KSrTbMoO6 (331) [F-43m, #216] | ML-DFT (r2SCAN) (remark: 4f levels left out) | VBM depth below vacuum 5.16 eV
TiGeSe3 (010) [Pna21, #33] | ML-r2SCAN+rVV10 | VBM depth below vacuum 5.35 eV
InSb (indium antimonide) [F-43m, #216], (110) surface | ML-DFT (r2SCAN) | VBM depth below vacuum 4.72 eV
Cs2La2V2Mo2O13 (211) [I212121, #24] | ML-DFT (r2SCAN) | VBM depth below vacuum 3.51 eV